# Output of a DFT surrogate for known or invented materials (not first-principles results)

amorphous Ti0.9Hf0.1O2 on GaN | ML-r²SCAN with hybrid band edges (remark: a learned potential made the glass; this method failed a lab check) | electron barrier: 0.65 eV
amorphous Zn0.6Sn0.4O0.85N0.37 on Si | ML-r²SCAN with hybrid band edges (remark: a learned potential made the glass; this method failed a lab check) | electron barrier: -0.95 eV
amorphous Al2Be2O5/4H-SiC stack | ML-r²SCAN with hybrid band edges (remark: a learned potential made the glass; this method failed a lab check) | electron barrier: 1.42 eV
amorphous Ca0.9Sc0.1O1.05/InAs stack | ML-r²SCAN with hybrid band edges (remark: a learned potential made the glass; this method failed a lab check) | electron barrier: 2.86 eV